Machine-learning estimates

We ran ML-r²SCAN with HSE06 band edges on the Nb₃Se₄/β-Ga₂O₃ (100) contact (remark: this method failed a lab check) and found that its electron barrier is 0.60 eV.
When 1L-BiOCl contacted by CoSi₂ (110) is calculated with ML-r²SCAN+rVV10, the unrelaxed work of separation is 0.27 J/m².
We ran ML-r2SCAN on La₂OSeCl₂ (P6₃/m) and found that its mean electron effective mass is 1.80 m_e.
We ran ML-r²SCAN with HSE06 band edges on Mg on In's site in InAl3As4 (P-43m) (remark: further charges may be stable) and found that its transition level above valence band (0/-1) is 0.08 eV.